A fitted model's guesses.

ML-r2SCAN+U run on Bi2MgVO6 (P21/c) finished: estimated band gap volume deformation potential = 1.70 eV
ML-r2SCAN+rVV10 run on I16H12N2O4PbS (P-1) finished: estimated band gap volume deformation potential = 1.48 eV
ML-r2SCAN run on SrInOsF6 (P312) finished: estimated band gap volume deformation potential = 1.04 eV
ML-r2SCAN run on MgF3 (Cmcm) finished: estimated band gap volume deformation potential = -0.34 eV
ML-r2SCAN run on ZnAg2O4 (I41/a) finished: estimated band gap volume deformation potential = -0.67 eV
ML-r2SCAN+rVV10 run on Bi4H12N6O3 (P-1) finished: estimated band gap volume deformation potential = 1.93 eV
ML-r2SCAN run on Ba3Ra2SrO6 (P21/m) finished: estimated band gap volume deformation potential = 2.58 eV